Estimated by a model fitted to DFT

MnPt(101) grown on RbNdSe2(10-14) by ML-estimated r²SCAN+rVV10 (remark: this method failed a lab check: work of separation) -> work of separation 1.1 J/m²
Pm-3m TbZn(110) on P4/mmm TiAlN2(110) [rock salt (100)] by ML-estimated r²SCAN+rVV10 -> work of separation 1.8 J/m²
LaOS(201) grown on ZnGa2O4(100) by ML-estimated r²SCAN+rVV10 -> work of separation 1.9 J/m²
Ti3Al(0001) grown on MgBr2(0001) by ML-estimated r²SCAN+rVV10 (remark: this method failed a lab check: work of separation) -> work of separation 0.3 J/m²
In(101) grown on Bi2Se3(0001) by ML-estimated r²SCAN+rVV10 (remark: this method failed a lab check: work of separation) -> work of separation 0.5 J/m²
InBi(001) grown on InBO3(10-14) by ML-estimated r²SCAN+rVV10 (remark: this method failed a lab check: work of separation) -> work of separation 0.4 J/m²
ZrRh3(111) grown on MoN(11-20) by ML-estimated r²SCAN+rVV10 -> work of separation 4.4 J/m²
Fm-3m Cu(111) on P4/mmm MnPt(110) by ML-estimated r²SCAN+rVV10 -> work of separation 3.3 J/m²
Bi2Ru2O7(111) grown on Zr2Se(010) by ML-estimated r²SCAN+rVV10 -> work of separation 3.6 J/m²
SmSI(0001) grown on Sm2O2S(0001) by ML-estimated r²SCAN+rVV10 -> work of separation 0.3 J/m²
FeNi3(111) grown on LaPd3(110) by ML-estimated r²SCAN+rVV10 -> work of separation 3.3 J/m²
CoSi2(110) grown on Al(100) by ML-estimated r²SCAN+rVV10 -> work of separation 2.7 J/m²
Ni(111) coating on TiSi2(111) (C49 structure) by ML-estimated r²SCAN+rVV10 (remark: this method has passed no lab check, and failed one on pairs that react) -> work of separation 4 J/m²
Fm-3m Co(100) on Pnma Ca2Sn(100) by ML-estimated r²SCAN+rVV10 (remark: this method failed a lab check: work of separation) -> work of separation 1.8 J/m²
Al(100) grown on Ag(100) by ML-estimated r²SCAN+rVV10 -> work of separation 2.3 J/m²
LaMg2(110) grown on FeRh(100) by ML-estimated r²SCAN+rVV10 -> work of separation 3.1 J/m²